Surrogate-model predictions

crystal  theory  remark  work of separation [J/m²]
delafossite PtCoO$_{2}$(01$\bar{1}$2)/face-centered cubic platinum(111) junction  estimated r²SCAN+rVV10  -  2.51
inverse perovskite Ti$_{3}$AlN(100)/cubic niobium monoxide (100) junction  estimated r²SCAN+rVV10  -  4.97
hexagonal molybdenum phosphide (10$\bar{1}$1)/hexagonal tantalum disulfide (0001) junction  estimated r²SCAN+rVV10  -  1.75
tantalum nitride (10$\bar{1}$0) [P$\bar{6}$m2]/chalcopyrite magnesium germanium phosphide (101) junction  estimated r²SCAN+rVV10  this method failed a lab check: work of separation  1.05
orthorhombic copper germanium telluride (101)/cubic V$_{3}$Sn(111) junction  estimated r²SCAN+rVV10  -  3.24
B2 NdCd(100)/hexagonal magnesium telluride (10$\bar{1}$0) junction  estimated r²SCAN+rVV10  this method failed a lab check: work of separation  1.08
tetragonal Cu$_{2}$HgSiTe$_{4}$(110)/trigonal germanium dioxide (01$\bar{1}$1) junction  estimated r²SCAN+rVV10  -  1.22
tetragonal copper tungsten sulfide (001)/trigonal SrMg$_{2}$As$_{2}$(0001) junction  estimated r²SCAN+rVV10  -  0.45